Estimated by a model fitted to DFT

Crystal	Theory	Remark	Work of separation W_sep [J/m2]
As(0001) [R-3m]/Bi2O2Se(112) [I4/mmm]	ML-predicted r²SCAN+rVV10	this method failed a lab check: work of separation	0.44
P63/mmc NiSb(10-10) on P63/mmc WB2(0001)	ML-predicted r²SCAN+rVV10	-	2.99
Im-3m W(111) on F-43m InAs(111)A	ML-predicted r²SCAN+rVV10	this method failed a lab check: work of separation	2.91
Cu(111) [Fm-3m]/SrTl(111) [Pm-3m]	ML-predicted r²SCAN+rVV10	-	1.92